A fitted model's guesses (not simulated directly)

compound & symmetry & functional & imaginary part of the dielectric constant due to interband transitions at 0.75 eV \\
\hline
ScMgIn$_{3}$ & Cmcm, #63 & ML-DFT (r2SCAN) & 55 \\